Surrogate-model predictions for known or invented materials:

With ML-r2SCAN with spin–orbit coupling, we obtain for monoclinic RbKZnS$_2$ [C2/c] a VB spin splitting of 0.0 meV.
With ML-r2SCAN+rVV10, we obtain for tetragonal Ga$_2$ZnAl [I4/mmm] a net spin moment of 0.00 μB/atom.
Calculations on monoclinic Fe$_5$Pd$_2$ [C2/c] with ML-r²SCAN yield a maximum magnetic moment on an individual atom of 3.1 μB.
Calculations on monoclinic Fe$_2$OAt$_2$ [C2/m] with ML-HSE06+D3 yield an atomic volume of 24 Å^3/atom.